Surrogate-model predictions for known or invented materials (not calculations)

Crystal; Space group; System; Method; Remark; Result
Lu6SnPbO14; Pmna; -; ML-r2SCAN; without LO-TO splitting; highest zone-center phonon frequency 721 cm-1
cubic Au3OPd3; #227; neutral vacancy on the oxygen sublattice, O-rich limit; ML-r2SCAN; -; formation energy 1.16 eV
TbNiSb (110)/La2TiO5 (001) junction; -; -; ML-r2SCAN+rVV10 with HSE06 band edges; 4f levels left out; valence offset (film less substrate) 3.90 eV
amorphous Sb35Al35Ga30 oxide; -; -; ML-r2SCAN+rVV10; a learned potential made the glass; Young's modulus 121 GPa
Hf6Sc4B2P2N; Cmmm; -; ML-r2SCAN; -; plasma energy in r2SCAN 2.48 eV
TaP (001) on a SrZnO2 (100) substrate, lattice match 2; -; -; ML-r2SCAN+rVV10 with HSE06 band edges; this method failed a lab check; electron barrier 0.90 eV
(100)-oriented triclinic Ag5F12Li2 surface; #2; from the bulk band edges; ML-r2SCAN; -; ionization energy 7.51 eV
trigonal Cl6PbTh; #163; -; ML-r2SCAN+rVV10; -; hole mass 1.57 m_e
Si0.74Zr0.26Ox glass; -; -; ML-r2SCAN; a learned potential made the glass; static dielectric constant 6.21
tetragonal beryllium molybdate; #85; -; ML-r2SCAN; without LO-TO splitting; highest zone-center phonon frequency 1045 cm-1
tetragonal CrLi2NaO4; #121; -; ML-r2SCAN+U; -; mean electron effective mass 4.2 m_e
AlAs–Al0.5Ga0.5As heterointerface, (110) orientation, at the in-plane lattice constant of GaAs0.875Sb0.125; -; -; ML-HSE06 + SOC; this method failed a lab check; electron barrier from the first layer into the second 0.18 eV
monoclinic Hf3Na2O7; #11; -; ML-r2SCAN; -; shear modulus 52 GPa
AuCr/a-HfO2 interface, with 2 interfacial O atoms per nm²; -; -; ML-r2SCAN; a learned potential made the glass; unrelaxed work of separation 2.33 J/m²
hexagonal zirconium; #194; single indium impurity atom; ML-r2SCAN; -; heat of solution from its element -0.91 eV
titanium in rhodium at 800 K; -; -; ML-r2SCAN; -; free energy of segregation to grain boundaries -0.15 eV
orthorhombic silver tantalate; #62; carriers: electrons; ML-HSE06 with spin-orbit coupling where it matters, over all directions; -; mean electron effective mass 0.50 m_e
monoclinic manganese(II) titanate; #15; -; ML-r2SCAN+U; without LO-TO splitting; highest zone-center phonon frequency 776 cm-1
tetragonal CoHf2W6; #139; -; ML-r2SCAN; -; bulk modulus 238 GPa
CuP15; P4/mcc; C on P's site; an ML model of the study of a defect (r2SCAN+rVV10, against HSE06's band edges); further charges may be stable; defect's formation energy in mid-gap, under the growth that favours it 1.97 eV
β-Al1.5Ga0.5O3/β-Al0.75Ga1.25O3 on β-Al1.25In0.25Ga0.5O3(001); -; -; an ML model of a dielectric-dependent hybrid + SOC; this method failed a lab check; electron barrier from the first layer into the second -0.67 eV
double-layer BiS2; -; -; ML-r2SCAN+rVV10; this method failed a lab check; work of separation 0.374 J/m²
Y6GaSe4; Cmcm; -; ML-r2SCAN+rVV10; -; estimated band gap 0.00 eV
(001)-oriented tetragonal Ca2P2Sn surface; #135; -; ML-r2SCAN; -; surface energy 0.50 J/m2
(310)-oriented cubic Al7ScTe24 surface; #221; -; ML-r2SCAN; -; surface energy 0.20 J/m2
hexagonal magnesium tellurite; #182; -; ML-r2SCAN; -; bulk modulus 38.6 GPa
(100)-oriented orthorhombic CuPZr surface; #62; -; ML-r2SCAN; -; surface energy 1.72 J/m2
P0.47Ge0.28Te0.25 glass; -; -; ML-r2SCAN; a learned potential made the glass; static dielectric constant 20.7
rhombohedral I6K2NaY; #146; -; ML-r2SCAN and r2SCAN+rVV10; -; static dielectric constant 6.14
(0001)-oriented trigonal CaIr2O6 surface; #162; -; ML-r2SCAN; -; surface energy 0.85 J/m2
amorphous Ge15As24Sb13Se48; -; -; ML-HSE06; a learned potential made the glass; estimated gap without tail states 1.94 eV
orthorhombic MoN3Y; #33; -; ML-r2SCAN; -; electronic permittivity by r2SCAN 10.8